Surrogate-model predictions

interface of Cd₀.₀₆₂₅Mg₀.₉₃₇₅S with Al₀.₃₁₂₅Ga₀.₆₈₇₅P, coherently strained to (001)-oriented AlP; ML-HSE06 + SOC (remark: this method failed a lab check); electron barrier from the first layer into the second -0.14 eV